Estimates from a network trained on simulations for possibly hypothetical materials

According to ML-DFT (r2SCAN), Au4Sb3S8 in R-3m has a lowest free-carrier plasma energy of 1.9 eV. According to ML-r2SCAN+U, SrTiCrSb2O10 in Fmmm has a max. atomic-sphere spin moment m_s of 1.7 Bohr magnetons. At the ML-DFT (r2SCAN) level, Cu3ZrSi8 in Cm shows a longitudinal sound velocity of 6.7 km/s. At the ML-DFT (r2SCAN) level, CrBiO4Cl in C2/m shows a hole-polaron binding energy E_b of 196 meV. According to ML-DFT (r2SCAN), SnInCu4Fe2 in R-3m has a ρ of 8.9 g/cm³. At the ML-r2SCAN+rVV10 level, K3PS3 in P213 (at 300 K) shows a frequency at 90% cumulative lattice thermal conductivity of 85 cm^-1. At the ML-r2SCAN+rVV10 level, SrBr2 in P-3m1 (at 300 K) shows a frequency at 50% cumulative lattice thermal conductivity of 38 cm^-1. At the ML-DFT (r2SCAN) level, YNdAs2O8 in I-4m2 (at 300 K) shows a τ_median of heat-conducting phonons of 12 ps. At the ML-r2SCAN+rVV10 level, HfH2 (101) on tetragonal ZrO2 (001), lattice match 3 shows a minimum interfacial distance of 2.0 angstrom. At the ML-DFT (r2SCAN) level, AuSnNiZn in Cm shows an imaginary part of the interband dielectric function at 0.75 eV of 42. At the ML-r2SCAN+rVV10 level, TlPd2S4 in P2/m shows a v_m of 1.8 km/s. According to ML-DFT (r2SCAN), a neutral palladium vacancy defect (Vac_Pd) in In2Pd3 in P63/mmc (Pd-rich) has a Δμ_tot of 0.0 Bohr magnetons.